{"formula": "monoclinic ZnGa4Bi", "sg": "C2/m", "case": "gallium–bismuth anti-site defect pair, charge: 0", "xc": "ML-DFT-r2SCAN", "total energy change on exchanging the positions of two nearby atoms [eV]": 0.24}
{"formula": "hexagonal Dy6SbS2", "sg": "P-62m", "case": "antimony–sulfur anti-site defect pair, charge: 0", "xc": "ML-DFT-r2SCAN", "total energy change on exchanging the positions of two nearby atoms [eV]": 0.66}